Estimates from a network trained on simulations for possibly hypothetical materials (not calculations).

* Tb₂Ge₂O₇ [P-1], (01-1) surface, from the bulk band edges: ML-r2SCAN (remark: 4f levels left out) ionization potential (IP) 7.42 eV
* K₂ZnV₂O₇ [C2/c], (10-1) surface, from the bulk band edges: ML-HSE06 ionization potential (IP) 7.72 eV
* SrGa(BO3)F2 [P-62c], (11-22) surface, from the bulk band edges: ML-HSE06 ionization potential (IP) 8.78 eV
* H₂NaCrF₆ [R-3m], (11-20) surface, from the bulk band edges: ML-HSE06 ionization potential (IP) 9.59 eV
* Y3MoN5 [I4/mcm], (112) surface, from the bulk band edges: ML-HSE06 ionization potential (IP) 2.83 eV
* MgFe2O4 [Fd-3m], (111) surface, from the bulk band edges: ML-HSE06 ionization potential (IP) 5.20 eV
* Bi₂S₃ [P2₁/m], (10-2) surface, from the bulk band edges: ML-r2SCAN+rVV10 ionization potential (IP) 5.86 eV
* K₂Tl(CO₃)(HCO₃)·2H₂O [Pnma], (010) surface, from the bulk band edges: ML-HSE06 ionization potential (IP) 6.17 eV
* ZnAl₂S₄ [I-42m], (110) surface, from the bulk band edges: ML-r2SCAN+rVV10 ionization potential (IP) 7.08 eV
* YbBi₂O₄Br [P4/mmm], (110) surface, from the bulk band edges: ML-HSE06 ionization potential (IP) 6.62 eV
* Ti2Br2ClO2F [P-1], (01-1) surface, from the bulk band edges: ML-HSE06 ionization potential (IP) 8.06 eV
* Sr₃NiNb₂O₉ [P-3m1], (01-11) surface, from the bulk band edges: ML-r2SCAN+U ionization potential (IP) 5.17 eV
* Sr2TlRuO6 [Cc], (021) surface, from the bulk band edges: ML-HSE06 ionization potential (IP) 5.71 eV
* ZnIn₂GeAs₄ [I-42m], (101) surface, from the bulk band edges: ML-HSE06 ionization potential (IP) 5.05 eV
* Rb6MnS4 [P63mc], (10-10) surface, from the bulk band edges: ML-r2SCAN+rVV10 ionization potential (IP) 2.16 eV
* Li₂SiAs₂ [Ibam], (101) surface, from the bulk band edges: ML-HSE06 ionization potential (IP) 4.37 eV
* Na₂UTiO₆ [P2₁/c], (010) surface, from the bulk band edges: ML-HSE06 ionization potential (IP) 7.64 eV
* Mg₅Zn₅S₂O₈ [P2], (110) surface, from the bulk band edges: ML-r2SCAN ionization potential (IP) 5.95 eV
* Ge₈H₁₁NO₇ [P-1], (10-1) surface, from the bulk band edges: ML-r2SCAN+rVV10 ionization potential (IP) 5.49 eV
* ZnSb₂ [Pna2₁], (110) surface, from the bulk band edges: ML-HSE06 ionization potential (IP) 4.76 eV
* AgNi(InO₃)₂ [C2/c], (110) surface, from the bulk band edges: ML-r2SCAN+U ionization potential (IP) 6.14 eV
* CsPbI₃ [I4/mmm], (100) surface, from the bulk band edges: ML-r2SCAN+rVV10 ionization potential (IP) 5.46 eV
* NaMg2SiAg4F13 [Cm], (010) surface, from the bulk band edges: ML-r2SCAN ionization potential (IP) 6.44 eV
* Ta2Ni3Te8 [Pbam], (061) surface, from the bulk band edges: ML-r2SCAN ionization potential (IP) 4.91 eV